Crystal; Space group; Method; Remark; Highest zone-center phonon frequency [cm-1]
La2Cu2O5; Pm; ML-r²SCAN+U; without LO-TO splitting; 614